Calculated results with some random noise added

The interstitial S atom, q = +2 in HfSiO4 (zircon-type) was studied in approximate r2SCAN, where its rate-limiting migration barrier (along [0 0 1]) equals 1.45 eV. Within approximate r2SCAN, Pd_int in the 0 charge state in germanium is found to have a migration barrier (in all three dimensions) of 0.36 eV. Interstitial Ta diffusion in YOF (R-3m) (rhombohedral, charge +5) was studied in approximate r2SCAN (remark: In r2SCAN a form with the displaced host atom further from the guest, or the host further rearranged, lies up to 0.3 eV below the lowest compact form; In r2SCAN the search met a form with two or more host atoms on other elements' sites, 3.6 eV under the path's top; The r2SCAN search in 96 sites also met a path whose top is at only about 2.0 eV), where its kinetic barrier to long-range diffusion (within the (0 0 1) plane) equals 3.57 eV. Within approximate r2SCAN, interstitial P with charge -1 in ZnTe (zinc-blende) (remark: The final single points moved r2SCAN's barrier by -0.15 eV, so it depends on the k-points, or on which electronic state a run finds) is found to have a migration barrier (at least along [1 0 -1]) of 0.24 eV. Cl in interstitial configuration [-1] in SnO (P4/nmm) (tetragonal) was studied in approximate r2SCAN, where its hopping barrier for long-range diffusion (within the (0 0 1) plane) equals 0.04 eV. Zn atom at an interstitial site carrying total charge +2 in HfZrO4 (ordered ferroelectric) was studied in approximate r2SCAN, where its rate-limiting migration barrier (along [1 0 0]) equals 1.67 eV. Within approximate r2SCAN, Nb on the Cu site paired with a Cu vacancy in fcc Cu is found to have a migration barrier (in all three dimensions) of 1.05 eV. Within approximate r2SCAN, N_O + V_O complex in the +1 charge state in SiO2 (α-quartz) (remark: r2SCAN's barrier changed by -0.33 eV from the smaller supercell to the larger, so it may not be converged in the cell's size; In r2SCAN a form with the empty site further from the guest, or the host further rearranged, lies up to 1.1 eV below the lowest compact form; The r2SCAN search in 72 sites also met a path whose top is at only about 3.4 eV) is found to have an activation energy for migration (in all three dimensions) of 4.42 eV. Within approximate r2SCAN, the +1 state of Ag(i) in BN (F-43m) (zinc-blende) is found to have an energy barrier for diffusion (excluding formation) (in all three dimensions) of 1.38 eV. Within approximate HSE06, N in interstitial configuration [+1] in Si (diamond-cubic) (remark: The lowest form's or the saddle's largest moves, in the smaller cell and then in HSE06, add up to over 0.8 Å, so HSE06's value is less sure) is found to have a migration barrier (along [0 1 1]) of 1.34 eV. Ga on Ti moving with a neighbouring V_Ti in the -5 charge state in rutile TiO2 was studied in approximate HSE06 (remark: The guest and the vacancy have formal charges of one sign, so they may repel, and be kept together only by the definition), where its long-range migration barrier (within the (0 0 1) plane) equals 1.66 eV. Within approximate r2SCAN, migration of interstitial Sb in GaP (F-43m) (zinc-blende, charge -1) is found to have a kinetic barrier to long-range diffusion (in all three dimensions) of 2.09 eV. Within approximate HSE06, the interstitial N atom, q = +3 in ZrO2 (tetragonal) (remark: The lowest form's or the saddle's largest moves, in the smaller cell and then in HSE06, add up to over 0.8 Å, so HSE06's value is less sure) is found to have a migration barrier (in all three dimensions) of 1.34 eV. Within approximate HSE06, diffusing Fe interstitials, q = +3 in ZnO (P63mc) (wurtzite, unpaired electrons: 5) (remark: In r2SCAN a form with the displaced host atom further from the guest, or the host further rearranged, lies up to 0.3 eV below the lowest compact form) is found to have a migration energy (within the (0 0 1) plane) of 0.64 eV. Interstitially diffusing Ga with charge +1 in α-Al2O3 was studied in approximate r2SCAN, where its hopping barrier for long-range diffusion (in all three dimensions) equals 2.31 eV. Within approximate HSE06 hybrid DFT, migration of the vanadium interstitial in ordered zinc-blende Si0.5Ge0.5 (F-43m) (net charge 0, unpaired electrons: 1) (remark: If the spin changes on the way, to 5 unpaired electrons, the barrier in r2SCAN could be as low as 0.89 eV; If the spin changes on the way, to 5 unpaired electrons, the barrier in HSE06 could be as low as 0.68 eV; If the spin changes on the way, to 3 unpaired electrons, the barrier in r2SCAN could be as low as 1.07 eV; If the spin changes on the way, to 3 unpaired electrons, the barrier in HSE06 could be as low as 0.86 eV) is found to have a migration barrier for 3D diffusion of 1.52 eV. Within approximate r2SCAN, the La interstitial carrying total charge +3 in GaAs (F-43m) (zinc-blende) is found to have a rate-limiting migration barrier (in all three dimensions) of 1.23 eV. Within approximate HSE06, interstitial Ga diffusion in La2O3 (P-3m1) (hexagonal, charge +3) (remark: The lowest form's or the saddle's largest moves, in the smaller cell and then in HSE06, add up to over 0.8 Å, so HSE06's value is less sure) is found to have a migration barrier (within the (0 0 1) plane) of 1.1 eV. Interstitial Co with charge 0 in LaAlO3 (R-3c) (rhombohedral, unpaired electrons: 1) was studied in approximate r2SCAN, where its migration barrier (in all three dimensions) equals 1.32 eV. O_C + V_C complex with charge 0 in SiC (4H) was studied in approximate HSE06, where its migration barrier (within the (0 0 1) plane) equals 3.37 eV. Zn_Cd–V_Cd pair in the -2 charge state in CdTe (zinc-blende) was studied in approximate r2SCAN, where its kinetic barrier to long-range diffusion (in all three dimensions) equals 1.38 eV. Re on Ru moving with a neighbouring V_Ru in Ru (hcp) was studied in approximate r2SCAN, where its diffusion barrier (in all three dimensions) equals 2.77 eV. Au-site W with an adjacent Au vacancy in Au (fcc) was studied in approximate r2SCAN, where its rate-limiting migration barrier (in all three dimensions) equals 2.29 eV. Within approximate r2SCAN, migration of interstitial Pd in LiTaO3 (R3c) (rhombohedral, charge 0) (remark: In r2SCAN a form with the displaced host atom further from the guest, or the host further rearranged, lies up to 0.4 eV below the lowest compact form) is found to have a diffusion barrier (within the (0 0 1) plane) of 0.26 eV. Within approximate HSE06, N migration by the vacancy mechanism in ZnS (F-43m) (zinc-blende, on S's site, paired with a vacancy of S, charge +1) is found to have a hopping barrier for long-range diffusion (in all three dimensions) of 2.88 eV. Within approximate r2SCAN, Co on interstitial sites [+1] in Y2O3 (bixbyite, unpaired electrons: 2) is found to have a kinetic barrier to long-range diffusion (in all three dimensions) of 0.35 eV. Within approximate DFT (r2SCAN), vanadium migration by the interstitial mechanism in C (Fd-3m) (diamond-cubic, charge +1) is found to have a migration barrier for 3D percolation of 3.29 eV. Within approximate r2SCAN, Fe atom at an interstitial site, q = 0 in orthorhombic Si2N2O (unpaired electrons: 2) is found to have a migration barrier (along [0 0 1]) of 0.14 eV. Within approximate r2SCAN, the 0 state of S_i in InP (F-43m) (zinc-blende) is found to have an energy barrier for diffusion (excluding formation) (in all three dimensions) of 1.21 eV. Within approximate HSE06, migration of interstitial Al in YF3 (Pnma) (orthorhombic, charge +1) is found to have a hopping barrier for long-range diffusion (along [0 1 0]) of 0.41 eV. The +5 state of Sb(i) in bixbyite Sc2O3 was studied in approximate r2SCAN (remark: r2SCAN's barrier changed by +0.54 eV from the smaller supercell to the larger, so it may not be converged in the cell's size), where its diffusion barrier (in all three dimensions) equals 3.12 eV. Fe substituting B and migrating via a B vacancy with charge -3 in zinc-blende BAs (unpaired electrons: 1) was studied in approximate HSE06 (remark: If the spin changes on the way, to 3 unpaired electrons, the barrier in r2SCAN could be as low as 2.51 eV; In HSE06 the form with 3 unpaired electrons is 0.38 eV lower, and its own barrier is 2.86 eV; In r2SCAN, in the smaller cell, this record's own spin lies at only 2.30 eV at the highest saddle of the path with 3 unpaired electrons), where its migration enthalpy (in all three dimensions) equals 2.34 eV.